Properties predicted by machine learning (not simulated directly).

When the LaAl0.75Sc0.25O3–Sr0.5Pb0.5TiO3 heterointerface (substrate: LaGaO3(001)) is calculated with an ML model of a dielectric-dependent hybrid+SOC (remark: this method failed a lab check), the barrier height for electrons going from the first layer to the second layer is -2.44 eV.
When the In0.9375Al0.0625As0.875Sb0.125–In0.1875Ga0.8125As0.25Sb0.75 heterointerface (substrate: AlSb(001)) is calculated with ML-HSE06+SOC (remark: this method failed a lab check), the barrier height for electrons going from the first layer to the second layer is 0.42 eV.
We ran an ML model of the study of adsorption in HSE06+D4 (starting from r2SCAN's structures) on the (001) Ca2Au3 surface (space group #71) and found that its energy change on hydrogen adsorption using the HSE06 hybrid functional with Grimme's D4 dispersion is -0.18 eV.
We ran ML-HSE06 on Ga3P3N8 (space group #159) and found that its shear modulus μ is 108 GPa.
When the (0001) Y2Mn3Al surface (space group #166) is calculated with ML-r2SCAN, the work function Φ is 2.97 eV.
We ran ML-r2SCAN on Hf2AlInCu17Ag3Pd2 (space group #115) and found that its estimated band gap is 0.00 eV.
We ran ML-HSE06+SOC on InAs0.625P0.375/In0.375Ga0.625As on GaAs(001) (remark: this method failed a lab check) and found that its barrier height for holes going from the first layer to the second layer is -0.01 eV.
We ran an ML model of a dielectric-dependent hybrid+SOC on the NaTa0.5Nb0.5O3–Ba0.5Sr0.5TiO3 heterointerface (substrate: BaTiO3(001)) (remark: this method failed a lab check) and found that its barrier height for holes going from the first layer to the second layer is -0.26 eV.
When the Ti (11-20)/ML MoS2 junction is calculated with ML-r2SCAN+rVV10, the rigid work of separation is 4.64 J m-2.
We ran ML-r2SCAN+rVV10 with HSE06 band edges on Co2B (101) on top of In4Se3 (010) (remark: this method failed a lab check) and found that its n-type Schottky barrier is 0.13 eV.
When SrH2C2Br4N8O4 (space group #15) is calculated with ML-r2SCAN+rVV10 (remark: without LO-TO splitting), the maximum zone-center phonon frequency (no LO-TO splitting) is 3212 cm⁻¹.
We ran ML-HSE06 on the (100) LiSrCdInSe4 surface (space group #82) (from the bulk band edges) and found that its ionization potential is 6.57 eV.